Surrogate-model predictions for materials that may not exist

- NASICON-type NaO12P3Ti2: ML-r²SCAN static dielectric constant 13.8
- Sc2CrVO6 (space group R3), at 300 K: ML-r2SCAN+U isotopically pure κ_ph 14.4 W/(m·K)
- YAlO3(010) (orthorhombic perovskite type) with a Rh(001) overlayer: ML-r2SCAN+rVV10 (remark: this method failed a lab check) ideal work of separation (W_sep) 2.27 J m-2
- HNaO (space group No. 63): ML-DD-r2SCANH with spin-orbit coupling estimated bandgap energy 7.78 eV
- amorphous Sb9Sr4Se87: ML-r2SCAN+rVV10 (remark: a learned potential made the glass) mass density 4.50 g/cc
- potassium neodymium fluoride KNdF4 (space group No. 123), (100) slab: ML-r2SCAN+rVV10 surface energy γ 0.63 J m-2
- In0.6875Al0.3125As0.375P0.625/AlSb0.4375As0.5625 heterostructure on a (110) GaAs substrate: ML-HSE06 + spin-orbit coupling (remark: this method failed a lab check) valence band offset E_v(In0.6875Al0.3125As0.375P0.625) − E_v(AlAs0.5625Sb0.4375) -0.44 eV
- Lu3ZnFe6B2Pt8 (space group P-1): ML-HSE06 estimated bandgap energy 0.00 eV